ML estimates (not simulated directly):

We ran ML-r2SCAN+rVV10 on Pm-3m BaNbO3(100) on P63/mmc Zr(10-10) (remark: this method failed a lab check) and found that its ideal work of separation (W_sep) is 2.93 J/m2. We ran ML-r2SCAN+rVV10 on Nd(0001) on top of Tm₂O₃(110) (remark: this method failed a lab check) and found that its ideal work of separation (W_sep) is 1.56 J/m2. We ran ML-r2SCAN+rVV10 on Fe(110) on top of NbAs(001) (remark: this method failed a lab check) and found that its ideal work of separation (W_sep) is 4.63 J/m2. We ran ML-r2SCAN+rVV10 on P-3m1 TiTe2(0001) on Pnma YScO3(100) (remark: this method failed a lab check) and found that its ideal work of separation (W_sep) is 0.37 J/m2. When IrO₂(100) on top of Y₂SiO₅(201̄) is calculated with ML-r2SCAN+rVV10 (remark: this method failed a lab check), the ideal work of separation (W_sep) is 1.68 J/m2. When Fm-3m Ag(111) on I4/mmm Sr2TiO4(001) is calculated with ML-r2SCAN+rVV10 (remark: this method failed a lab check), the ideal work of separation (W_sep) is 0.72 J/m2. When Ir(111) on top of Mg₄Ta₂O₉(0001) is calculated with ML-r2SCAN+rVV10 (remark: this method failed a lab check), the ideal work of separation (W_sep) is 0.84 J/m2. When P-3m1 BaMg2P2(10-11) on P3121 AlPO4(0001) is calculated with ML-r2SCAN+rVV10 (remark: this method failed a lab check), the ideal work of separation (W_sep) is 1.79 J/m2. When F-43m InAs(110) on Pnma BaCu2Se2(101), fit 2 is calculated with ML-r2SCAN+rVV10 (remark: this method failed a lab check), the ideal work of separation (W_sep) is 0.74 J/m2. We ran ML-r2SCAN+rVV10 on PrSF(001) on top of Li₂S(111), lattice match 2 (remark: this method failed a lab check) and found that its ideal work of separation (W_sep) is 0.36 J/m2. We ran ML-r2SCAN+rVV10 on NaBr(100) on top of Sr₂Nb₅O₉(001) (remark: this method failed a lab check) and found that its ideal work of separation (W_sep) is 0.79 J/m2. When LaBr₃(101̄1) on top of Bi₂OS₂(001) is calculated with ML-r2SCAN+rVV10 (remark: this method failed a lab check), the ideal work of separation (W_sep) is 0.21 J/m2. When AcBr₃(101̄0) on top of HfSi₂(010) is calculated with ML-r2SCAN+rVV10 (remark: this method failed a lab check), the ideal work of separation (W_sep) is 0.78 J/m2. We ran ML-r2SCAN+rVV10 on NbAs(001) on top of cubic CdSe(110) (remark: this method failed a lab check) and found that its ideal work of separation (W_sep) is 2.25 J/m2. We ran ML-r2SCAN+rVV10 on NbSb₂(201̄) on top of BaAg₂(011) (remark: this method failed a lab check) and found that its ideal work of separation (W_sep) is 1.33 J/m2. When Ag(111) on top of CuGaSe₂(110) is calculated with ML-r2SCAN+rVV10 (remark: this method failed a lab check), the ideal work of separation (W_sep) is 0.98 J/m2. We ran ML-r2SCAN+rVV10 on Zr₃GeO₈(001) on top of Ti₂GaC(0001) (remark: this method failed a lab check) and found that its ideal work of separation (W_sep) is 4.19 J/m2. We ran ML-r2SCAN+rVV10 on CaF₂(110) on top of SrGa₂Te₄(110), lattice match 2 (remark: this method failed a lab check) and found that its ideal work of separation (W_sep) is 0.37 J/m2. We ran ML-r2SCAN+rVV10 on AlSb(110) on top of In₄Sn₃O₁₂(001) (remark: this method failed a lab check) and found that its ideal work of separation (W_sep) is 1.72 J/m2. When P21/m TiS3(001) on C2/c Lu2SiO5(11-1) is calculated with ML-r2SCAN+rVV10 (remark: this method failed a lab check), the ideal work of separation (W_sep) is 0.42 J/m2. When P21/c Ag2SiS3(10-1) on F-43m GaN(110) is calculated with ML-r2SCAN+rVV10 (remark: this method failed a lab check), the ideal work of separation (W_sep) is 0.92 J/m2. We ran ML-r2SCAN+rVV10 on YN(100) on top of LiO(101̄0) (remark: this method failed a lab check) and found that its ideal work of separation (W_sep) is 0.90 J/m2. When MgI₂(0001) on top of RuO₂(110) is calculated with ML-r2SCAN+rVV10 (remark: this method failed a lab check), the ideal work of separation (W_sep) is 0.30 J/m2. We ran ML-r2SCAN+rVV10 on Fm-3m BaS(100) on Pnma PrAlO3(001) (remark: this method failed a lab check) and found that its ideal work of separation (W_sep) is 0.71 J/m2.